Machine-learning estimates, not calculations

a film of D0a TaNi3(100) on cubic TmAu(111) was studied in estimated r²SCAN+rVV10, where its work of separation equals 3.31 J/m².

Within estimated r²SCAN+rVV10, a film of fcc Cu(111) on fcc Pb(100) is found to have a work of separation of 1.78 J/m².

a film of B20 PdGa(110) on fcc Rh(110) was studied in estimated r²SCAN+rVV10, where its work of separation equals 4.79 J/m².

Within estimated r²SCAN+rVV10, Pnma IrSi(011) on P6/mmm NbAu2(10-10) is found to have a work of separation of 3.94 J/m².

Within estimated r²SCAN+rVV10, a film of cubic antiperovskite Ca3PN(110) on orthorhombic InS(010) is found to have a work of separation of 1.04 J/m².

Within estimated r²SCAN+rVV10, a film of trigonal Sb2Te(0001) on trigonal NiTe2(0001) is found to have a work of separation of 0.38 J/m².

Within estimated r²SCAN+rVV10, a film of cubic GaAs(100) on cubic AlAs(100) is found to have a work of separation of 2.37 J/m².

Pmn21 Cu3PSe4(010) on P63/m Sr3GaN3(0001) was studied in estimated r²SCAN+rVV10, where its work of separation equals 1.1 J/m².

Within estimated r²SCAN+rVV10, a film of WC-type MoP(0001) on rhombohedral Ga2O3(0001) (remark: this method failed a lab check: work of separation) is found to have a work of separation of 2.2 J/m².

a film of δ-NbN(100) on trigonal SrMg2Sb2(0001) was studied in estimated r²SCAN+rVV10 (remark: this method failed a lab check: work of separation), where its work of separation equals 1 J/m².

Within estimated r²SCAN+rVV10, a film of cubic YbHg(111) on orthorhombic CaTi2O4(010) is found to have a work of separation of 1.81 J/m².

a film of trigonal BaZnO2(10-10) on orthorhombic PdF4(110) was studied in estimated r²SCAN+rVV10, where its work of separation equals 2.91 J/m².

Within estimated r²SCAN+rVV10, I4/mcm Ta5Si3(101) on P6222 TaGe2(10-11) is found to have a work of separation of 3.52 J/m².

a film of cubic FeNi3(100) on cubic BaTe(100) was studied in estimated r²SCAN+rVV10 (remark: this method failed a lab check: work of separation), where its work of separation equals 1.39 J/m².

Cmcm Fe3Al2Si4(021) on R3m InSe(0001) was studied in estimated r²SCAN+rVV10 (remark: this method failed a lab check: work of separation), where its work of separation equals 0.67 J/m².

a film of tetragonal CuGaS2(110) on cubic CsBr(110) was studied in estimated r²SCAN+rVV10, where its work of separation equals 0.35 J/m².